Predictions of a model fitted to DFT for possibly hypothetical materials (not calculations).

Within ML-r2SCAN meta-GGA, glassy Nb67Si14B19 (at.%) (remark: a learned potential made the glass) is found to have a mass density of 7.33 g/cm³.
Within ML-r2SCAN+rVV10, Cu3Sn5Sb3Te2S17 (space group P21/m) is found to have a hole effective mass mp* of 1.23 m0.
Phosphorus dissolved at low concentration in Au was studied in ML-r2SCAN meta-GGA, where its solution energy E_sol (elemental solute reference) equals 1.44 eV.
Within ML-r2SCAN meta-GGA, a (11-1)-oriented K3GeBS5 surface (space group P-1) is found to have an ionization potential (IP) of 4.73 eV.
ZrScY2O5N (space group P-6m2) was studied in ML-r2SCAN meta-GGA, where its conduction-band effective mass equals 0.80 m0.
BeIn2Se4 (space group P-42m) (at 300 K) was studied in ML-r2SCAN+rVV10, where its lattice thermal conductivity κl in the absence of isotopic disorder equals 6.9 W/(m K).
Within ML-r2SCAN+rVV10 with HSE06 band edges, tetragonal Ag2BaGeS4(001) deposited on SiO2(110) (I-42d) is found to have a valence band offset Ev(Ag2BaGeS4) − Ev(SiO2) of 4.13 eV.
Within ML-r2SCAN meta-GGA, a (011)-oriented NbIn2O5 surface (space group Cmm2) is found to have a surface formation energy of 0.66 J m⁻².
an orthorhombic HfSi(001)/monoclinic CuAl(10-1) junction was studied in ML-r2SCAN+rVV10 (remark: this method failed a lab check), where its work of separation W_sep equals 2.71 J m⁻².
Within ML-r2SCAN+rVV10, SnSr3Te5 (space group R-3m) is found to have a formation enthalpy of -1.32 eV/atom.
Within ML-r2SCAN meta-GGA, Os6Ru45Re2Ta2Ca (space group P-6m2) is found to have a B0 of 323 GPa.
Ge12Sb7Te6S75 glass (at.%) was studied in ML-r2SCAN+D3 (remark: a learned potential made the glass), where its formation energy per atom (ΔEf) equals -0.07 eV/atom.
Within ML-r2SCAN meta-GGA, TiO2–HfO2 glass (74 mol% TiO2, 26 mol% HfO2) (remark: a learned potential made the glass) is found to have a static relative permittivity εr of 27.3.
a (010)-oriented Pu3BaK2O12 surface (space group Pbcm) (from the bulk band edges) was studied in ML-HSE06 hybrid DFT, where its ionization potential (IP) equals 5.79 eV.
Within ML-r2SCAN meta-GGA, the (001) surface of Sr2NiGa3 (space group Pmm2) is found to have a workfunction of 2.15 eV.
(SiO2)0.69(SrO)0.31 glass was studied in ML-r2SCAN meta-GGA (remark: a learned potential made the glass), where its predicted energy gap including band tails equals 4.31 eV.